These calculated values have been blurred a little, so none is exact

According to approximate HSE06, C on O's site next to Mg on Hf's site in HfO2 (Pca21) (remark: C_O–Mg_Hf(-2) has rearranged away from the named sites; the host may rearrange around C_O–Mg_Hf(-2)) has a charge-conserving binding energy for C_O(0) + Mg_Hf(-2) → C_O–Mg_Hf(-2) of 0.6 eV.
According to approximate HSE06, a nearest-neighbor pair of an extra, interstitial O atom and In on the Ga site in beta-Ga2O3 (C2/m) has an energy lowering upon pairing, In_Ga(0) + O_i(-2) → In_Ga–O_i(-2) of 0.49 eV.
According to approximate HSE06, Al on Zr's site next to C on O's site in monoclinic ZrO2 (P21/c) has a complex binding energy, Al_Zr(-1) + C_O(-2) → Al_Zr–C_O(-3) of -0.24 eV.
According to approximate HSE06, Cl substituting for O as a nearest neighbour of the Cl-on-O substitution in wurtzite ZnO has a stabilization energy of the pair in Cl_O(+1) + Cl_O(+1) → Cl_O–Cl_O(+2) of -0.15 eV.
According to approximate HSE06, carbon on the silicon site paired with a fluorine atom at an interstitial site in 4H-SiC (P63mc) (remark: C_Si–F_i can rearrange into a lower defect) has a binding energy (positive if they attract) (C_Si(0) + F_i(-1) → C_Si–F_i(-1)) of -0.27 eV.
At the approximate HSE06 level, the 1NN complex of the Ti_Hf substitutional defect with one B atom in place of a host Si atom in HfSiO4 (I41/amd) (remark: the host may rearrange around B_Si–Ti_Hf(+2)) shows a binding energy of the complex formed via B_Si(+1) + Ti_Hf(+1) → B_Si–Ti_Hf(+2) of 0.97 eV.
At the approximate HSE06 level, the Si_Al-O_i pair in alpha-Al2O3 (R-3c) (remark: the host may rearrange around O_i(+2)) shows a binding energy with the Fermi level at the valence band's top of -0.07 eV.
According to approximate HSE06, Ga substituting for Hf beside Ga in place of one Hf atom in Hf0.5Zr0.5O2 in hafnia's polar orthorhombic form, with Hf and Zr in alternate (001) planes (remark: the host may rearrange around Ga_Hf–Ga_Hf(0)) has a binding energy with pair and constituents neutral of 1.84 eV.